Values estimated by a neural network for real and hypothetical materials (not calculations).

GaAlCl3F3(1 0 1) (space group P212121) | ML-r2SCAN+rVV10 | ionization potential 8.27 eV
zincblende MgTe(1 0 0) | ML-r2SCAN+rVV10 | ionization potential 6.03 eV
AgNa2PS4(3 1 0) (space group C222) | ML-r2SCAN+rVV10 | ionization potential 5.17 eV
AgCs2As(1 1 1) (space group Cmcm) | ML-r2SCAN+rVV10 | ionization potential 2.11 eV
Rb2Gd4Cu4S9 (space group C2/m), (001) surface | ML-r2SCAN+rVV10 | ionization potential 3.80 eV
In2P3N7 (space group C2/c), (001) surface | ML-r²SCAN | ionization potential 6.12 eV
B9C2N9(1 1 -1) (space group Pm) | ML-r²SCAN | ionization potential 5.38 eV
SiSe2(1 1 0) (space group I-42d) | ML-r²SCAN | ionization potential 6.37 eV
MgP4O11 (space group Cmce), (101) surface | ML-r²SCAN | ionization potential 7.92 eV
BiRbTe2(0001) (space group R-3m) | ML-r2SCAN+rVV10 | ionization potential 2.49 eV
Bi4O7Se(1 -1 1) (space group P-1) | ML-r2SCAN+D4 | ionization potential 5.30 eV
MnSn2GeS4(0 1 0) (space group Pmn21) | ML-r²SCAN | ionization potential 4.99 eV
Bi3O3N(01-15) (space group R-3m) | ML-r²SCAN | ionization potential 4.37 eV
MgAlAsS (space group Pmn21), (010) surface | ML-r²SCAN | ionization potential 5.13 eV
KC2PO4V4H6 (space group Fdd2), (110) surface | ML-r²SCAN | ionization potential 3.25 eV
MoPtO4(1 1 0) (space group Pnna) | ML-r²SCAN | ionization potential 6.28 eV
Bi6O7Cl3F(0 1 1) (space group Pnma) | ML-r²SCAN | ionization potential 6.51 eV
Sc2Pd2S7(1 1 1) (space group Fd-3m) | ML-r²SCAN | ionization potential 5.70 eV
Mg2TiGeO6 (space group P4/mmm), (111) surface | ML-r²SCAN | ionization potential 6.74 eV
ScCu2BiS4(0 0 1) (space group P21/m) | ML-r2SCAN+D4 | ionization potential 5.06 eV
SrZr4FeO10 (space group P21/m), (11-1) surface | ML-r²SCAN | ionization potential 3.68 eV
Al2ZnSe3S(1 0 0) (space group P1) | ML-r2SCAN+rVV10 | ionization potential 6.25 eV
CdGeAsP(1 0 1) (space group Cc) | ML-r²SCAN | ionization potential 5.25 eV
Cu2SiS3 (space group P-1), (01-1) surface | ML-r2SCAN+rVV10 | ionization potential 5.31 eV